Properties predicted by machine learning (not first-principles results).

[ML-r2SCAN, quasi-harmonic to first order] Ga1 Se2 Y1 (space group Cmcm): mean linear thermal expansion coefficient at 300 K from r2SCAN = 13.2 ppm/°C
[ML-r2SCAN+rVV10] Zn3BeTe4 (zinc beryllium telluride) (space group P-43m): α_V/3 at 300 K = 8.5 ppm/°C